Formula	Method	Electron barrier [eV]
Pd(111)/LiTaO3(11−20) (lithium niobate type) interface	ML-r²SCAN+rVV10 with HSE06 band edges	1.97
Mo(110)/CeO2(111) (fluorite type) interface	ML-r²SCAN+rVV10 with HSE06 band edges	0.69
Ru(0001)/SiC(110) (zinc blende structure) interface	ML-r²SCAN+rVV10 with HSE06 band edges	0.75
RuAl(110)/ZrSiO4(100) (zircon type) interface	ML-r²SCAN+rVV10 with HSE06 band edges	2.07
Al(111)/Li2O(110) (antifluorite type) interface	ML-r²SCAN+rVV10 with HSE06 band edges	2.56
Tl(0001)/ZrSiO4(101) (zircon type) interface	ML-r²SCAN+rVV10 with HSE06 band edges	2.65
Ir(001) on In2O3(0001) (corundum structure)	ML-r²SCAN+rVV10 with HSE06 band edges	-0.13
Zn(0001) on CuAlO2(01−12) (delafossite structure)	ML-r²SCAN+rVV10 with HSE06 band edges	1.42
Ru(0001)/BeO(10−10) (wurtzite type) interface	ML-r²SCAN+rVV10 with HSE06 band edges	5.49
Ru(0001)/SrO-terminated SrTiO3(001) (cubic perovskite type) interface	ML-r²SCAN+rVV10 with HSE06 band edges	1.31
CuAu(101) on Sr-ended SrZrO3(101) (orthorhombic perovskite structure)	ML-r²SCAN+rVV10 with HSE06 band edges	2.33
Pb(111)/BeO(10−10) (wurtzite type) interface	ML-r²SCAN+rVV10 with HSE06 band edges	4.94